Compound; Space group; Method; Surface energy per unit area [J/m^2]
GaSr (110); Pm-3m; ML-r²SCAN; 0.58